Estimates for ideal, clean interfaces

the beryllium oxide (11-20)/magnesium metavanadate (001) interface was studied in surrogate r²SCAN+rVV10, where its separation work equals 1.2 J/m².
Within surrogate r²SCAN+rVV10, P-3m1 Ta2C(01-11) on P42/mnm Ti2N(210) is found to have a separation work of 5.1 J/m².
Within surrogate r²SCAN+rVV10, the AlInN2(110) [wurtzite (10-10)]/beryllium oxide (10-10) interface is found to have a separation work of 1 J/m².
I-4 Zr3Te(101) on Fm-3m Li2O(111) was studied in surrogate r²SCAN+rVV10 (remark: this method failed a lab check: work of separation), where its separation work equals 0.9 J/m².
Within surrogate r²SCAN+rVV10, the cobalt disilicide (111)/scandium monogermanide (111) interface is found to have a separation work of 2.4 J/m².
the lead(111)/strontium molybdate (001) interface was studied in surrogate r²SCAN+rVV10 (remark: this method failed a lab check: a work of adhesion's change between two substrates), where its ideal work of separation (W_sep) equals 0.4 J/m².
Within surrogate r²SCAN+rVV10, the Zr2InN(0001)/PtCoO2(0001) interface is found to have a separation work of 7.2 J/m².
Within surrogate r²SCAN+rVV10, the YGe(111)/cadmium germanium arsenide (100) interface (remark: this method failed a lab check: work of separation) is found to have a separation work of 1.3 J/m².